* chromium diboride/gallium arsenide (001) stack: ML-r2SCAN interface energy E_int 1.91 J m-2
* ScPt/gallium nitride (0001) stack: ML-r2SCAN interface energy E_int 0.76 J m-2
* tin triphosphide/gallium nitride (000-1) stack: ML-r2SCAN interface energy E_int 1.26 J m-2
* Rh2Si/4H-SiC(000-1) stack: ML-r2SCAN interface energy E_int 1.36 J m-2
* ScAg4 on β-Ga2O3(001): ML-r2SCAN interface energy E_int -1.53 J m-2
* Nb4N5/aluminum phosphide (001) stack: ML-r2SCAN interface energy E_int 1.38 J m-2
* platinum dibismuthide/AlGaAs2(001) stack: ML-r2SCAN interface energy E_int 0.84 J m-2
* La4Rh3/AlGaN2(0001) stack: ML-r2SCAN interface energy E_int 0.74 J m-2